1. C₁₀H₈Er₂N₄O₁₄S [No. 15]: ML-r2SCAN+rVV10 DOS effective mass md* of the conduction band 9 m_0
2. Sr₄SbAsSe [No. 227]: ML-r2SCAN+rVV10 DOS effective mass md* of the conduction band 0.3 m_0
3. Ra2LuTaO6 [Fm-3m]: ML-DFT-r2SCAN DOS effective mass md* of the conduction band 2.5 m_0
4. Li₆PuS₆ [No. 148]: ML-DFT-r2SCAN DOS effective mass md* of the conduction band 11 m_0
5. C₅H₅MgCl₃N₄ [No. 14]: ML-r2SCAN+rVV10 DOS effective mass md* of the conduction band 9 m_0
6. RbPaP2 [R-3m]: ML-DFT-r2SCAN DOS effective mass md* of the conduction band 13 m_0
7. ErMnO3 [R3]: ML-r2SCAN+U DOS effective mass md* of the conduction band 3 m_0
8. CuYb₂F₈ [No. 12]: ML-DFT-r2SCAN DOS effective mass md* of the conduction band 26 m_0
9. MgGe2Br6 [C2/m]: ML-r2SCAN+rVV10 DOS effective mass md* of the conduction band 0.8 m_0
10. KTaTi₃O₉ [No. 2]: ML-DFT-r2SCAN DOS effective mass md* of the conduction band 9 m_0
11. MgCdSe2 [P-4m2]: ML-DFT-r2SCAN DOS effective mass md* of the conduction band 0.17 m_0
12. C₁₀H₈CoN₆O₄Bi₂ [No. 2]: ML-r2SCAN+rVV10 DOS effective mass md* of the conduction band 7 m_0
13. Tl₂TcO₄Cl₂ [No. 12]: ML-r2SCAN+rVV10 DOS effective mass md* of the conduction band 9 m_0
14. Na₈ZrTi₃Se₁₂ [No. 148]: ML-r2SCAN+rVV10 DOS effective mass md* of the conduction band 7 m_0
15. Tb(OH)3 [P63/m]: ML-DFT-r2SCAN DOS effective mass md* of the conduction band 0.6 m_0
16. NaCaLaF₆ [No. 143]: ML-DFT-r2SCAN DOS effective mass md* of the conduction band 29 m_0
17. TlRuO₄ [No. 65]: ML-r2SCAN+U DOS effective mass md* of the conduction band 1.5 m_0
18. Li₃Mg₂USe₆ [No. 12]: ML-DFT-r2SCAN DOS effective mass md* of the conduction band 9 m_0
19. CuP₁₀ [No. 2]: ML-r2SCAN+rVV10 DOS effective mass md* of the conduction band 1.6 m_0
20. Bi₆UO₁₂ [No. 148]: ML-DFT-r2SCAN DOS effective mass md* of the conduction band 21 m_0
21. Ba₄PaRu₃O₁₂ [No. 8]: ML-DFT-r2SCAN DOS effective mass md* of the conduction band 8 m_0
22. BaSrCr₄S₈ [No. 63]: ML-DFT-r2SCAN DOS effective mass md* of the conduction band 2.5 m_0
23. LaSb₂O₄I [No. 123]: ML-DFT-r2SCAN DOS effective mass md* of the conduction band 0.24 m_0
24. SrMgH₄ [No. 36]: ML-DFT-r2SCAN DOS effective mass md* of the conduction band 1.3 m_0